Machine-learning estimates, not calculations

{"compound": "NiAl(110)/Si3N4(0001) (α-silicon nitride structure)", "method": "ML-predicted r2SCAN+rVV10", "remark": "this method failed its lab check", "work of separation [J/m^2]": 1.8}
{"compound": "ScAlN2(010) (Pmc21) [wurtzite (10-10)] deposited on Ca4P2O(001) (I4/mmm)", "method": "ML-predicted r2SCAN+rVV10", "work of separation [J/m^2]": 1.2}
{"compound": "P4132 Nb3Al2C(110) on Fd-3m Gd2Sn2O7(110)", "method": "ML-predicted r2SCAN+rVV10", "remark": "this method failed a lab check: work of separation", "work of separation [J/m^2]": 2.2}
{"compound": "CrB4(101) (Pnnm) deposited on LiOH(001) (P4/nmm)", "method": "ML-predicted r2SCAN+rVV10", "remark": "this method failed a lab check: work of separation", "work of separation [J/m^2]": 0.4}
{"compound": "La2GeI2(0001) (R-3m) deposited on GaAs(111)A (F-43m)", "method": "ML-predicted r2SCAN+rVV10", "work of separation [J/m^2]": 0.2}
{"compound": "Ba(110) on TiO2(101) (rutile structure)", "method": "ML-predicted r2SCAN+rVV10", "remark": "this method failed a lab check: a work of adhesion's change between two substrates", "work of separation [J/m^2]": 1.7}
{"compound": "HfMo2(110) (Fd-3m) deposited on K3AuO(110) (Pm-3m)", "method": "ML-predicted r2SCAN+rVV10", "remark": "this method failed a lab check: work of separation", "work of separation [J/m^2]": 2.1}
{"compound": "RuAl(110) (Pm-3m) deposited on CdSe(0001)A (P63mc)", "method": "ML-predicted r2SCAN+rVV10", "remark": "this method failed a lab check: work of separation", "work of separation [J/m^2]": 1.5}
{"compound": "Zr5Ge3(0001) (P63/mcm) deposited on La2O2Te(101) (I4/mmm)", "method": "ML-predicted r2SCAN+rVV10", "remark": "this method failed a lab check: work of separation", "work of separation [J/m^2]": 1.7}
{"compound": "TaN(100) (Fm-3m) deposited on CdSnAs2(100) (I-42d)", "method": "ML-predicted r2SCAN+rVV10", "remark": "this method failed a lab check: work of separation", "work of separation [J/m^2]": 0.9}
{"compound": "Ag(100) (Fm-3m) deposited on Nb2Se(001) (C2/m)", "method": "ML-predicted r2SCAN+rVV10", "work of separation [J/m^2]": 1.3}
{"compound": "Fm-3m Al(111) on I4/mmm VNi3(101)", "method": "ML-predicted r2SCAN+rVV10", "work of separation [J/m^2]": 4.3}